Rough figures, taken from calculations and perturbed at random

{"formula": "4H-SiC", "case": "V_C-V_Si complex", "xc": "approximate HSE06", "-2/-3 ionization level above the VBM [eV]": 3.63}
{"formula": "beta-Si3N4", "sg": "P63/m", "case": "Ti substituting for Si as a nearest neighbour of substitutional C on the N site", "xc": "approximate HSE06", "transition level above valence band (+1/0) [eV]": 1.82}
{"formula": "α-quartz SiO2", "case": "first-neighbour pair formed by the C-on-O substitution and S on the O sublattice", "xc": "approximate HSE06", "remark": "C_O–S_O(-1) has rearranged away from the named sites; C_O–S_O(-2) has rearranged away from the named sites", "-1/-2 ionization level above the VBM [eV]": 5.27}
{"formula": "HfO2", "sg": "Pca21", "case": "complex of a Ta_Hf substitution and Zr on the Hf site", "xc": "approximate HSE06", "(0/-1) level measured from the valence band maximum [eV]": 5.35}
{"formula": "c-BN", "case": "C substituting for B as a nearest neighbour of C occupying one B site", "xc": "approximate HSE06", "+2/+1 ionization level above the VBM [eV]": 3.94}
{"formula": "monoclinic ZrO2", "case": "complex of N at an O site and a Nb_Zr substitution", "xc": "approximate HSE06", "ε(-1/-2) − E_V [eV]": 4.81}
{"formula": "wurtzite GaN", "case": "manganese on the gallium site paired with an extra, interstitial lithium atom", "xc": "approximate HSE06", "+2/+1 charge-state transition energy above the VBM [eV]": 0.69}
{"formula": "rutile SnO2", "case": "Mg on Sn's site", "xc": "approximate HSE06", "-1/-2 thermodynamic level (from VBM) [eV]": 1.31}